Estimates, from a fitted model

# ML-estimated T_m [K]; ML-estimated formation enthalpy [eV/atom]; ML-estimated heat conductivity [W/m·K]; ML-estimated bulk modulus [GPa]; ML-estimated polycrystalline shear modulus [GPa]
CsNi: 672, 0.13, 3.09, 13, 5.0
CaEu: 1082, -0.09, 25.6, 15, 9
Na₈PbO₆: 1230, -1.5, 3.50, 57, 33
AsF₃ (arsenic trifluoride): 299, -2.2, 1.29, 9, 7.0
CI₂: 483, 0.46, 2.90, 12, 6.8
CeMg₀.₀₆₄Zn₀.₇₃₆Sb₂: 1486, -0.8, 1.17, 64, 32
Rb₂TeI₂Br₄: 822, -1.0, 0.444, 15, 6.9
Cu₃Hg₂: 790, 0.01, 61, 100, 24